Calculated results with some random noise added

| Crystal | Space group | System | Method | Remark | Result |
|---|---|---|---|---|---|
| periclase (magnesium monoxide) | - | B_Mg-Ga_Mg | approximate HSE06 | - | ε(+2/0) − Ev 5.03 eV |
| cubic cadmium(II) telluride | - | Ga_Cd-H_i | approximate HSE06 | - | Eb for neutral pair from neutral constituents (isolated defects minus complex) 1.42 eV |
| ordered Si0.5Ge0.5 | No. 216 | interstitial Zn (Zn_i) diffusion, ordered zinc-blende, q=+2 | approximate r2SCAN | - | migration barrier for 3D percolation 0.55 eV |
| cubic zinc telluride | - | P_Te-V_Zn | approximate HSE06 | P_Te–v_Zn can rearrange into a lower defect | Eb for P_Te^{-1} + V_Zn^{0} -> (P_Te-V_Zn)^{-1} (isolated defects minus complex) 0.33 eV |
| HfZrO4 | Pc | Al on Zr's site next to La on Hf's site, an ordered alloy | approximate HSE06 | the host may rearrange around Al_Zr–La_Hf(0) | Eb for Al_Zr^{0} + La_Hf^{0} -> (Al_Zr-La_Hf)^{0} (isolated defects minus complex) 1.1 eV |
| monoclinic hafnium dioxide | No. 14 | S_O-Ta_Hf | approximate HSE06 | a level of S_O–Ta_Hf may be missing | ε(+3/+1) − Ev 2.16 eV |
| alpha-gallium mononitride | - | Fe_Ga-V_Ga | approximate HSE06 | - | ε(+1/0) − Ev 0.69 eV |
| α-aluminium oxide | - | F_O-Ti_Al | approximate HSE06 | - | ε(+2/+1) − Ev 3.85 eV |